formula; theory; remark; result
GaAs/In0.5625Ga0.4375P on GaAs(110); ML-HSE06 + SOC; this method failed a lab check; valence band offset of the first layer with respect to the second layer 0.42 eV
a-Ge26S45Sb4Te25; ML-DFT-r2SCAN; a learned potential made the glass; static dielectric constant 11.3